Estimates, from a fitted model

Columns: ML-estimated Debye temperature [K]; ML-estimated volume per atom [Å³]; ML-estimated indentation hardness [gigapascals]; ML-estimated Young's modulus [GPa]
yttrium ruthenium silicide (Y10RuSi3): 294 26 3.9 94
barium yttrium sulfide (BaY2S4): 300 25 3.1 83
As0.85P0.15: 243 22 2.3 59
Y-Be-Pd compound Y4Be33Pd16: 470 11.5 11 192
Re7Ca3: 259 18.5 7.3 168
YCoAs3: 347 18.0 6.3 152
sodium potassium fluoride (Na0.94K0.06F): 471 12.9 0.63 68
P0.8As0.2: 290 20 4.5 57
LuGe6Rh6: 371 15.4 9 210
Gd-Sc-Ni compound Gd0.75Sc0.25Ni5: 378 13.5 4.8 183
holmium iron phosphide (Ho2Fe12P7): 458 12.5 9 233
Ta-Al-Sn compound Ta5AlSn2: 280 18.1 7.7 210
Pd-Co-Al compound PdCo2Al9: 503 14.9 7.3 177
aluminum neodymium oxide (Al5Nd3O12): 631 11.4 15 255
Ag3Se20Si6: 177 25 1.4 29.2
Re2TbSiC: 335 15.3 9 244
In2SiPt8: 243 15.7 3.5 192
SrCeAgSe2.95S0.05: 216 26 1.8 64
Ni-Fe compound Ni0.05Fe0.95: 448 11.8 2.6 191
BaO0.1Al0.9Ge: 251 28 3.3 74
Bi2Co2YSe2O4: 237 16.5 3.1 93
titanium tin phosphide (Ti5SnP2): 397 16.0 9 196
Eu-Ga-Rh compound Eu(GaRh)2: 235 18.6 4.1 103
ZnTe1.5Se0.5: 214 27 1.6 54
Y-Cu-Sn compound Y2CuSn6: 251 24 2.8 88
Nd-Os compound NdOs2: 203 18.7 6.5 142
MnPSe: 305 18.4 4.6 96
Ga0.86In0.14As0.059Sb0.941: 259 29 3.9 76
CaFe2Se2O (Pmmn): 259 19.4 2.8 66
cubic magnesium aluminum carbide (MgAl3C) (Pm-3m): 565 14.8 5.4 140
aluminum platinum silicide (AlPtSi): 313 15.9 7.5 140
calcium cadmium arsenide (CaCdAs): 257 24 2.7 81